ML-r²SCAN+rVV10 predicts that the trigonal CdGaAsSe(11-20) surface (space group P3m1, trigonal) (from the bulk band edges) has a valence band maximum below the vacuum level of 5.3 eV.
ML-r²SCAN+rVV10 gives the tetragonal ordered Mg0.5Cd0.5Te(110) surface (space group I-42d, tetragonal) (from the bulk band edges) a valence band maximum below the vacuum level of 5.9 eV.
ML-hybrid DFT (HSE06) predicts that the (101) surface of Sr2BN2Br (space group Pnma) (from the bulk band edges) has a valence band maximum below the vacuum level of 4.2 eV.
ML-hybrid DFT (HSE06) gives the (11-20) surface of InP (space group P63mc) (from the bulk band edges) a valence band maximum below the vacuum level of 5.5 eV.
ML-hybrid DFT (HSE06) gives the triclinic BaMg2(AlO3)2(1-11) surface (space group P-1, triclinic) (from the bulk band edges) a valence band maximum below the vacuum level of 6.9 eV.
ML-DFT (r2SCAN) gives the (001) surface of ScAg(CO3)2 (space group C2/c) (from the bulk band edges) a valence band maximum below the vacuum level of 7.0 eV.
ML-hybrid DFT (HSE06) gives the (100) surface of RaGe6N8 (space group Imm2) (from the bulk band edges) a valence band maximum below the vacuum level of 6.5 eV.
ML-r²SCAN+U predicts that the monoclinic CaW(PO4)2(131) surface (space group C2/m, monoclinic) (from the bulk band edges) has a valence band maximum below the vacuum level of 6.3 eV.
ML-hybrid DFT (HSE06) predicts that the orthorhombic strontium thorate(110) surface (space group C2221, orthorhombic) (from the bulk band edges) has a valence band maximum below the vacuum level of 5.5 eV.
ML-DFT (r2SCAN) predicts that the rhombohedral CoGaAl2O6(3-1-21) surface (space group R3, rhombohedral) (from the bulk band edges) has a valence band maximum below the vacuum level of 7.3 eV.
ML-hybrid DFT (HSE06) gives the tetragonal CaLa2O4(110) surface (space group I-42d, tetragonal) (from the bulk band edges) a valence band maximum below the vacuum level of 5.3 eV.
ML-hybrid DFT (HSE06) predicts that the (111) surface of Ba2LaAlIn3F13 (space group P21/c) (from the bulk band edges) has a valence band maximum below the vacuum level of 5.4 eV.
ML-DFT (r2SCAN) predicts that the (110) surface of MgBe2S3 (space group Cmc21) (from the bulk band edges) has a valence band maximum below the vacuum level of 6.7 eV.
ML-hybrid DFT (HSE06) predicts that the triclinic LiSnVF6(01-1) surface (space group P-1, triclinic) (from the bulk band edges) has a valence band maximum below the vacuum level of 6.8 eV.
ML-hybrid DFT (HSE06) gives the tetragonal ThTiO4(001) surface (space group I41/a, tetragonal) (from the bulk band edges) a valence band maximum below the vacuum level of 8.0 eV.
ML-r²SCAN+rVV10 predicts that the trigonal CsHgCl3(02-21) surface (space group P32, trigonal) (from the bulk band edges) has a valence band maximum below the vacuum level of 6.6 eV.
ML-hybrid DFT (HSE06) predicts that the rhombohedral RbLaS2(10-11) surface (space group R-3m, rhombohedral) (from the bulk band edges) has a valence band maximum below the vacuum level of 5.1 eV.
ML-hybrid DFT (HSE06) gives the tetragonal Sr2MgTi2O7(201) surface (space group P-421m, tetragonal) (from the bulk band edges) a valence band maximum below the vacuum level of 7.0 eV.
ML-DFT (r2SCAN) gives the tetragonal Cd3Ti2O7(001) surface (space group I4/mmm, tetragonal) (from the bulk band edges) a valence band maximum below the vacuum level of 5.5 eV.
ML-hybrid DFT (HSE06) predicts that the (110) surface of Te2PdS2O11 (space group C2/c) (from the bulk band edges) has a valence band maximum below the vacuum level of 8.4 eV.
ML-hybrid DFT (HSE06) predicts that the hexagonal PGaO2(10-10) surface (space group P63/mmc, hexagonal) (from the bulk band edges) has a valence band maximum below the vacuum level of 5.6 eV.
ML-DFT (r2SCAN) predicts that the (010) surface of NaLaAlF8 (space group C2/m) (from the bulk band edges) has a valence band maximum below the vacuum level of 8.9 eV.
ML-hybrid DFT (HSE06) predicts that the orthorhombic LaCuCe2N4(010) surface (space group Cmcm, orthorhombic) (from the bulk band edges) has a valence band maximum below the vacuum level of 3.4 eV.
ML-hybrid DFT (HSE06) predicts that the monoclinic Ca(ClO4)2·2H2O(112) surface (space group C2/m, monoclinic) (from the bulk band edges) has a valence band maximum below the vacuum level of 9.3 eV.